Estimates for ideal, clean interfaces

formula  theory  remark  separation work [J/m2]
tetragonal Zr3Te(101) on top of orthorhombic BiTi8O7(010)  ML-predicted r2SCAN+rVV10  -  1.8
413 MAX phase AlTi4N3(0001) on top of cubic Li2Se(110)  ML-predicted r2SCAN+rVV10  this method failed a lab check: work of separation  1.55